Properties predicted by machine learning for possibly hypothetical materials:

When AgPbSbS$_3$ (#156) is calculated with ML-r2SCAN+rVV10, the predicted bandgap energy is 0.72 eV.
We ran ML-r2SCAN+U+rVV10 on Li$_8$Mn$_3$Ge$_4$O$_{15}$ (#1) and found that its predicted bandgap energy is 2.27 eV.